Predictions of a model fitted to DFT for materials that may not exist (not simulated directly).

ML-DFT-r2SCAN run on CuAlSiSe4 (I-4) finished: Fröhlich α (electrons) = 0.41
ML-DFT-r2SCAN run on In2Cu2GeP8O24 (Cmcm) finished: Fröhlich α (electrons) = 5.4
ML-DFT-r2SCAN run on BaPtPuS3 (Cmcm) finished: Fröhlich α (electrons) = 3.42
ML-DFT-r2SCAN run on Mg5Sc4Al2SiO16 (P4) finished: Fröhlich α (electrons) = 2.89
ML-r2SCAN+rVV10 and r2SCAN run on Na2SnGeBr6 (P1) finished: Fröhlich α (electrons) = 3.56
ML-DFT-r2SCAN run on Ca6Ge2NF (Fm-3m) finished: Fröhlich α (electrons) = 0.311
ML-r2SCAN+rVV10 and r2SCAN run on In6Ga2Te11Au4Se7 (Pmma) finished: Fröhlich α (electrons) = 0.47
ML-DFT-r2SCAN run on ScCrN3 (R3c) finished: Fröhlich α (electrons) = 0.81
ML-DFT-r2SCAN run on CdTiAs2 (I-42d) finished: Fröhlich α (electrons) = 0.339
ML-DFT-r2SCAN run on HfAl2SiO7 (P1) finished: Fröhlich α (electrons) = 4.5
ML-DFT-r2SCAN run on ordered Na0.5K1.5O (Ibam) finished: Fröhlich α (electrons) = 2.72
ML-r2SCAN+rVV10 and r2SCAN run on K3SrHo3SnSe8 (P21/c) finished: Fröhlich α (electrons) = 2.35